Surrogate-model predictions

With ML-estimated r2SCAN+rVV10, we obtain for cubic Ir(111) grown on hexagonal CuAlO₂(112̄0) (remark: this method failed a lab check: work of separation) an interfacial work of separation of 1.79 J/m2.